Surrogate-model predictions.

| compound | symmetry | method | ab-plane effective electron mass [m_0] |
|---|---|---|---|
| Zn(BH4)2 | I4122 | ML-r2SCAN meta-GGA | 0.66 |